Crystal  Symmetry  Method  Result
orthorhombic perovskite TbRhO$_{3}$  -  ML-DFT-HSE06  electronic contribution to the dielectric constant 6.36
Ni$_{5}$Sc$_{3}$ (221) surface  No. 65  ML-DFT-r2SCAN  CO adsorption energy (r2SCAN) -2.49 eV